ML-r2SCAN+rVV10 gives Sb₂Te₃ monolayer in contact with Bi(01-12) an unrelaxed separation energy per unit area of 0.36 J m-2. ML-r2SCAN+rVV10 predicts that monolayer Bi2Te3 on Ag(100) has an unrelaxed separation energy per unit area of 0.82 J m-2. ML-r2SCAN+rVV10 predicts that monolayer PbI2 on Nb2CS2 has an unrelaxed separation energy per unit area of 0.21 J m-2. ML-r2SCAN+rVV10 predicts that SnO monolayer in contact with Sn(100) has an unrelaxed separation energy per unit area of 0.36 J m-2. ML-r2SCAN+rVV10 predicts that α-In₂Se₃ monolayer (octahedral In down) in contact with Rh(111) has an unrelaxed separation energy per unit area of 1.82 J m-2. ML-r2SCAN+rVV10 gives Bi₂Se₃ monolayer in contact with As(0001) an unrelaxed separation energy per unit area of 0.28 J m-2. ML-r2SCAN+rVV10 predicts that ZrNCl monolayer in contact with PdBi₂ has an unrelaxed separation energy per unit area of 0.29 J m-2. ML-r2SCAN+rVV10 predicts that Bi₂Te₃ monolayer in contact with IrO₂(110) has an unrelaxed separation energy per unit area of 1.39 J m-2. ML-r2SCAN+rVV10 predicts that WSSe monolayer (Se side down) in contact with Sn(100) has an unrelaxed separation energy per unit area of 0.39 J m-2. ML-r2SCAN+rVV10 gives PtS₂ monolayer in contact with Y(0001) an unrelaxed separation energy per unit area of 4.60 J m-2. ML-r2SCAN+rVV10 gives SnS monolayer in contact with PdTe₂ an unrelaxed separation energy per unit area of 0.39 J m-2. ML-r2SCAN+rVV10 gives antimonene monolayer in contact with Ta(111) an unrelaxed separation energy per unit area of 5.26 J m-2.